{"formula": "CeNbN3", "sg": "P21/m, #11", "case": "(100) slab", "xc": "ML-DFT (PBEsol)", "E_vac − E_VBM [eV]": 4.97}